Pb2OClF(010) [Cmme] with a Mg(0001) [P6_3/mmc] overlayer
functional: ML-r2SCAN+rVV10
remark: this method failed a lab check
W_sep: 0.36 J/m^2

Sc3ZrAg3Ge2(10-11) in P-62m, no. 189
functional: ML-r²SCAN
γ_surf: 1.46 J/m^2

RhAsS in P2_13, no. 198
functional: ML-r2SCAN+rVV10
incompressibility: 162 GPa

PdVSb(100) in F-43m, no. 216, from the bulk band edges
functional: ML-r²SCAN
IP: 4.40 eV

Fd-3m Lu2Ti2O7(110) on P-4m2 InGaAs2(100) [zincblende (110)]
functional: ML-r2SCAN+rVV10
remark: this method failed a lab check
W_sep: 0.44 J/m^2

Ca5ZrAl10Sn4 in Amm2, no. 38
functional: ML-r²SCAN
incompressibility: 58 GPa

NiZrO3 in C2/m
functional: ML-r²SCAN
mh: 5.4 m₀

Y2RhGa3 in Cm
functional: ML-r²SCAN
ΔHf: -0.82 eV atom⁻¹

Ra2LaAsO6 in Fm-3m, La migration by the vacancy mechanism, charge: 2, path: the easiest
functional: ML-r2SCAN on a learned potential's paths
diffusion barrier: 2.75 eV

CaYAg2F11 in I422, no. 97
functional: ML-r²SCAN
mh: 5.1 m₀

Bi3Te4 homobilayer
functional: ML-r2SCAN+rVV10
remark: this method failed a lab check
work of separation W_sep: 0.332 J/m^2

InAs0.1875P0.4375Sb0.375/InSb0.5As0.5 heterostructure on InAs(001)
functional: ML-HSE06+SOC
remark: this method failed a lab check
ΔEc (InAs0.5Sb0.5 relative to InAs0.1875P0.4375Sb0.375): -0.06 eV

amorphous Zr54Si31Sr15 oxide
functional: ML-r2SCAN with HSE06's shift
remark: a learned potential made the glass; this method failed a lab check
estimated optical band gap Eg from the Tauc plot: 5.45 eV

BaSiH in R-3m
functional: ML-r²SCAN
mh: 0.70 m₀

Sr6AsP3O12 in P-1, no. 2
functional: ML-r²SCAN
electron effective mass m*: 2.15 m₀

PaAs2(001) [P4/nmm] on top of Y2SiO5(10-1) [C2/c]
functional: ML-r2SCAN+rVV10 with HSE06 band edges
remark: this method failed a lab check
n-type Schottky barrier: 2.61 eV

glassy In10Ge20Te65Se5
functional: ML-r2SCAN with HSE06's shift
remark: a learned potential made the glass; this method failed a lab check
estimated optical band gap Eg from the Tauc plot: 0.62 eV

Al11O15N(1-10) in P1, no. 1
functional: ML-r²SCAN
IP: 6.24 eV

InB2Rh3S9(10-14) in R-3c, no. 167, from the bulk band edges
functional: ML-HSE
IP: 6.39 eV

monolayer PtS2 on Sc(10-10)
functional: ML-r2SCAN+rVV10 with HSE06 band edges
remark: this method failed a lab check
n-type Schottky barrier: 1.87 eV

HgS in P3221, Sb on S's site
functional: ML-r2SCAN+rVV10 with HSE06 band edges
remark: further charges may be stable
(−1/0) thermodynamic transition level above the valence band edge: 1.01 eV

glassy Ga13As30Sb34Se23
functional: ML-r2SCAN+rVV10
remark: a learned potential made the glass
mass density: 5.42 g/cm3

Y2AlSn(101) in P2_1/m, no. 11
functional: an ML model of the study of adsorption in HSE06+D4 (starting from r2SCAN's structures)
adsorption energy ΔE_S calculated with HSE06+D4: -3.23 eV

MnV6CuO16(01-12) in R3, no. 146
functional: ML-r²SCAN
IP: 6.10 eV